Surrogate-model predictions

Compound & Functional & Remark & Work of separation [J/m²] \\
\hline
TiSi2(001) (Cmcm)/Nd2O2S(0001) interface & ML-predicted r²SCAN+rVV10 & this method failed a lab check: work of separation & 1.2 \\
NdB6(111)/LaSe(100) interface & ML-predicted r²SCAN+rVV10 & - & 1.21 \\